Surrogate-model predictions

- 4H-SiC [P63mc], interstitial Cl next to interstitial Cr: surrogate HSE06 binding energy (positive if they attract) (Cl_i(+1) + Cr_i(0) → Cl_i–Cr_i(+1)) 1.28 eV
- polar orthorhombic hafnium dioxide, interstitial palladium diffusion, q = 0: surrogate r²SCAN migration barrier 1.21 eV
- zinc-blende aluminum arsenide, interstitial bromine diffusion, q = +3: surrogate r²SCAN migration barrier 1.71 eV
- cubic diamond (carbon), complex of a phosphorus substitutional and a cobalt substitutional: surrogate HSE06 (remark: shallow levels aren't counted) transition level below conduction band (+2/+1) 4.98 eV
- alpha-Al2O3 [R-3c], Ba on Al's site next to Cl on O's site: estimated HSE06 (remark: shallow levels aren't counted) transition level above valence band (+1/0) 1.35 eV
- zinc-blende gallium(III) arsenide, interstitial oxygen diffusion, q = 0: ML-estimated HSE06 migration barrier 2.09 eV
- tetragonal rutile stannic oxide, complex of hydrogen at an interstitial site and substitutional lithium on the tin site: ML-predicted HSE06 binding energy (positive if they attract) (Li_Sn(0) + H_i(+1) → Li_Sn–H_i(+1)) 1.14 eV
- rutile germanium oxide, complex of lithium at an interstitial site and fluorine at an interstitial site: ML-estimated HSE06 binding energy (positive if they attract) (F_i(0) + Li_i(+1) → F_i–Li_i(+1)) 0.44 eV